1. calcium plumbate (Ca2PbO4) in I4/mmm, no. 139: ML-r2SCAN + spin-orbit coupling spin splitting Δ_CB 0 meV